Properties predicted by machine learning for known or invented materials (not simulated directly):

tetragonal YRu3 (space group I4/mmm) | ML-r2SCAN | resistivity at 300 K: 59 μΩ cm
orthorhombic HoV15SiMo3Rh (space group Pnma) | ML-PBEsol | resistivity at 300 K: 90 μΩ cm
Ho3HfMg2Rh3 (space group P-62m) | ML-r2SCAN | resistivity at 300 K: 60 μΩ cm
MoGe2N3 (space group Immm) | ML-PBEsol + spin-orbit coupling | resistivity at 300 K: 24 μΩ cm
IrPtSi2 (space group Pmc21) | ML-r2SCAN | resistivity at 300 K: 30 μΩ cm
V3Fe7Si15Ni7Ru4 (space group I4mm) | ML-r2SCAN | resistivity at 300 K: 57 μΩ cm
monoclinic ScSbN (space group C2/c) | ML-r2SCAN | resistivity at 300 K: 25 μΩ cm
hexagonal Lu2MgAg6Al9 (space group P6/mmm) | ML-r2SCAN | resistivity at 300 K: 17 μΩ cm